Estimated by a model fitted to DFT

According to surrogate r2SCAN+rVV10, tetragonal AgAlS2 (101) grown on cubic AlP (110) has a work of interfacial separation of 0.9 J m⁻².
According to surrogate r2SCAN+rVV10, the interface between CoAl (110) and V-terminated V3Si (111) (A15 structure) (remark: this method has passed no lab check, and failed one on pairs that react) has a work of separation (WoS) of 4 J m⁻².
At the surrogate r2SCAN+rVV10 level, C2/m Ni3Sn4(100) on I41/amd YSi2(101) shows a work of interfacial separation of 2.9 J m⁻².
According to surrogate r2SCAN+rVV10, Ti(0001) on TiO2-ended BaTiO3(001) (cubic perovskite structure) (remark: this method failed a lab check: a work of adhesion's change between two substrates) has a work of separation (WoS) of 3.5 J m⁻².
According to surrogate r2SCAN+rVV10, I4/mmm HfH2(101) on P-3m1 SnSe2(0001) (remark: this method failed a lab check: work of separation) has a work of interfacial separation of 1.9 J m⁻².
At the surrogate r2SCAN+rVV10 level, L12 ScRh3 (110) grown on c-BN (110) (remark: this method failed a lab check: work of separation) shows a work of interfacial separation of 2 J m⁻².
According to surrogate r2SCAN+rVV10, α-Pt2Si (101) grown on cubic MgAg (111) has a work of interfacial separation of 2.5 J m⁻².
At the surrogate r2SCAN+rVV10 level, fcc Ni (111) grown on orthorhombic YCuS2 (100) (remark: this method failed a lab check: work of separation) shows a work of interfacial separation of 1.8 J m⁻².
According to surrogate r2SCAN+rVV10, 413 MAX phase AlTi4N3 (0001) grown on monoclinic ZnV2O6 (10-1) (remark: this method failed a lab check: work of separation) has a work of interfacial separation of 4.4 J m⁻².
At the surrogate r2SCAN+rVV10 level, PbFCl-type NdOCl (001) grown on hexagonal Al5C3N (0001) shows a work of interfacial separation of 0.3 J m⁻².
At the surrogate r2SCAN+rVV10 level, cubic SnTe (111) grown on hexagonal WSe2 (0001) shows a work of interfacial separation of 0.3 J m⁻².
At the surrogate r2SCAN+rVV10 level, I4/mcm Cr5B3(112) on Cmcm ZrSi(001) shows a work of interfacial separation of 3.9 J m⁻².
According to surrogate r2SCAN+rVV10, cubic TiIr3 (111) grown on hexagonal Zn (0001) has a work of interfacial separation of 3.3 J m⁻².
According to surrogate r2SCAN+rVV10, rhombohedral SbI3 (0001) grown on rock-salt LiI (111) has a work of interfacial separation of 0.3 J m⁻².
At the surrogate r2SCAN+rVV10 level, cubic YB12 (110) grown on orthorhombic HfSi (110) shows a work of interfacial separation of 4 J m⁻².
According to surrogate r2SCAN+rVV10, hexagonal Hf (10-10) grown on tetragonal MgH2 (110) (remark: this method failed a lab check: work of separation) has a work of interfacial separation of 2.4 J m⁻².